compound  functional  remark  estimated optical band gap E_g from the Tauc plot [eV]
Se62Ta35Te3 glass  ML-r²SCAN with HSE06's shift  a learned potential made the glass; this method failed a lab check  2.02
HfO2-Al2O3-CaO glass (molar ratio 60.8:17:22.2)  ML-r²SCAN with HSE06's shift  a learned potential made the glass; this method failed a lab check  5.69
SnO2-ZrO2-In2O3-Al2O3 glass (molar ratio 53.5:30.2:9.9:6.4)  ML-r²SCAN with HSE06's shift  a learned potential made the glass; this method failed a lab check  3.31
Ta2O5-Al2O3-WO3 glass (molar ratio 66.4:20.6:13.1)  ML-r²SCAN with HSE06's shift  a learned potential made the glass; this method failed a lab check  4.51
B0.64Al0.36O0.69N0.54 glass  ML-r²SCAN with HSE06's shift  a learned potential made the glass; this method failed a lab check  5.02
TiO2-Ta2O5-Ga2O3-Nb2O5 glass (molar ratio 49.6:23.3:14.3:12.8)  ML-r²SCAN with HSE06's shift  a learned potential made the glass; this method failed a lab check  4.27
Te42Se34Ag14P10 glass  ML-r²SCAN with HSE06's shift  a learned potential made the glass; this method failed a lab check  0.52
amorphous Si65Al13Ba13Cu9 oxide  ML-r²SCAN with HSE06's shift  a learned potential made the glass; this method failed a lab check  5.23
amorphous silicon aluminum yttrium oxynitride (Si0.59Al0.26Y0.15O0.993N0.535)  ML-r²SCAN with HSE06's shift  a learned potential made the glass; this method failed a lab check  5.01
amorphous Si62Ca38 oxynitride with 10% N  ML-r²SCAN with HSE06's shift  a learned potential made the glass; this method failed a lab check  5.92
Zr0.51Al0.2Si0.16Hf0.13O1.55N0.23 glass  ML-r²SCAN with HSE06's shift  a learned potential made the glass; this method failed a lab check  4.25
amorphous Si82Ti18 oxide  ML-r²SCAN with HSE06's shift  a learned potential made the glass; this method failed a lab check  5.05
non-crystalline Ga51Si22In15Ge12  ML-r²SCAN with HSE06's shift  a learned potential made the glass; this method failed a lab check  0.83
Si0.51Ca0.3Al0.19O0.94N0.44 glass  ML-r²SCAN with HSE06's shift  a learned potential made the glass; this method failed a lab check  5.24
amorphous P2Se66S32  ML-r²SCAN with HSE06's shift  a learned potential made the glass; this method failed a lab check  1.70
Si0.8Y0.2O0.95N0.63 glass  ML-r²SCAN with HSE06's shift  a learned potential made the glass; this method failed a lab check  4.90